Surrogate-model predictions

fcc Cu(110) grown on hexagonal MoSe2(0001) was studied in surrogate r²SCAN+rVV10 (remark: this method failed a lab check: work of separation), where its ideal work of separation (W_sep) equals 1.11 J/m^2.
rutile RuO2(100) grown on fcc Cu(100) was studied in surrogate r²SCAN+rVV10, where its ideal work of separation (W_sep) equals 2.01 J/m^2.
Fm-3m CaF2(110) on Pna21 CdP2(110) was studied in surrogate r²SCAN+rVV10, where its ideal work of separation (W_sep) equals 0.53 J/m^2.
Within surrogate r²SCAN+rVV10, P63/mcm Nb5N6(10-12) on Pmc21 AlInN2(110) [wurtzite (10-10)] (remark: this method failed a lab check: work of separation) is found to have an ideal work of separation (W_sep) of 1.98 J/m^2.
P-6m2 TaN(10-10) on Pm-3m HoTl(100) was studied in surrogate r²SCAN+rVV10, where its ideal work of separation (W_sep) equals 3.03 J/m^2.
the Sr(111)–rutile-structured SiO2(110) interface was studied in surrogate r²SCAN+rVV10 (remark: this method failed a lab check: a work of adhesion's change between two substrates), where its separation work equals 1.22 J/m^2.
Cmcm NiB(111) on Pm-3m Pd3Sn(100) was studied in surrogate r²SCAN+rVV10, where its ideal work of separation (W_sep) equals 3.67 J/m^2.
TiSi2(010) (Cmcm) grown on anti-Ruddlesden-Popper Ca4P2O(001) was studied in surrogate r²SCAN+rVV10 (remark: this method failed a lab check: work of separation), where its ideal work of separation (W_sep) equals 1.17 J/m^2.
F-43m InSb(111)A on P-3m1 CaI2(0001) was studied in surrogate r²SCAN+rVV10, where its ideal work of separation (W_sep) equals 0.22 J/m^2.
cubic ZrN(100) grown on hexagonal BeO(10-10) was studied in surrogate r²SCAN+rVV10 (remark: this method failed a lab check: work of separation), where its ideal work of separation (W_sep) equals 1 J/m^2.
Within surrogate r²SCAN+rVV10, R-3m CuGaO2(01-12) on Fm-3m SrS(100) is found to have an ideal work of separation (W_sep) of 0.67 J/m^2.
Within surrogate r²SCAN+rVV10, Fm-3m Co(111) on P21/m HfSe3(001) (remark: this method failed a lab check: work of separation) is found to have an ideal work of separation (W_sep) of 1.5 J/m^2.